Estimates for ideal, clean interfaces

1. CuAu3(100) grown on rhombohedral Al2O3(0001): ML-r2SCAN+rVV10 (remark: this method failed a lab check: work of separation) ideal work of separation (W_sep) 1.17 J/m2
2. TaSb2(001) grown on CsBr(110): ML-r2SCAN+rVV10 (remark: this method failed a lab check: work of separation) ideal work of separation (W_sep) 0.28 J/m2
3. V3B4(001) grown on YCuO2(11-22): ML-r2SCAN+rVV10 (remark: this method failed a lab check: work of separation) ideal work of separation (W_sep) 2.26 J/m2
4. BP(110) grown on LaFeO3(100): ML-r2SCAN+rVV10 ideal work of separation (W_sep) 2.03 J/m2
5. Mo(110) on Nb2C(01−11) (anti-CdI2 structure): ML-r2SCAN+rVV10 (remark: this method has passed no lab check, and failed one on pairs that react) separation work 4.45 J/m2
6. Ag(110) grown on KH(110): ML-r2SCAN+rVV10 (remark: this method failed a lab check: work of separation) ideal work of separation (W_sep) 0.91 J/m2
7. I4/mmm Hf3Te2(001) on F-43m BN(100): ML-r2SCAN+rVV10 (remark: this method failed a lab check: work of separation) ideal work of separation (W_sep) 0.8 J/m2
8. Ti(0001) grown on TiB(101): ML-r2SCAN+rVV10 ideal work of separation (W_sep) 5.57 J/m2
9. YGe(010) grown on Nb(110): ML-r2SCAN+rVV10 ideal work of separation (W_sep) 3.13 J/m2
10. Nb(110) coating on Ti2N(101): ML-r2SCAN+rVV10 (remark: this method has passed no lab check, and failed one on pairs that react) separation work 3.63 J/m2
11. Sr(001) coating on LaPO4(001): ML-r2SCAN+rVV10 (remark: this method failed a lab check: a work of adhesion's change between two substrates) separation work 0.86 J/m2
12. P63/mmc Ti2AlC(0001) on C2/m ZnV2O6(001): ML-r2SCAN+rVV10 (remark: this method failed a lab check: work of separation) ideal work of separation (W_sep) 3.91 J/m2